Machine-learning estimates, not calculations

With surrogate r2SCAN meta-GGA, we obtain for migration of the Si_O–V_O pair in hexagonal lanthanum sesquioxide (#164) (net charge 0) a migration barrier of 2.27 eV.

With estimated HSE06 hybrid DFT, we obtain for migration of the Fe_C–V_C pair in diamond-cubic carbon (#227) (net charge 0) a migration barrier of 7.89 eV.

With surrogate HSE06 hybrid DFT, we obtain for sulfur hopping between interstitial positions in wurtzite gallium mononitride (#186) (doubly negative) a migration barrier of 1.29 eV.

With ML-predicted r2SCAN meta-GGA, we obtain for indium hopping between interstitial positions in tetragonal zirconium(IV) oxide (#137) (singly positive) a migration barrier of 1.39 eV.

With ML-predicted HSE06 hybrid DFT, we obtain for migration of the S_As–V_As pair in zinc-blende gallium monoarsenide (#216) (net charge 0) a migration barrier of 2.58 eV.

With ML-HSE06 hybrid DFT, we obtain for lanthanum hopping between interstitial positions in zircon-type ZrSiO4 (#141) (triply positive) a migration barrier of 1.62 eV.

Calculations on W migration by the vacancy mechanism in Al2O3 (R-3c) (corundum, on Al's site, paired with a vacancy of Al, charge 0) with ML-r2SCAN meta-GGA yield a migration barrier of 2.97 eV.

Calculations on migration of the Fe_Si–V_Si pair in 4H-carborundum (#186) (triply positive) with surrogate r2SCAN meta-GGA yield a migration barrier of 5.28 eV.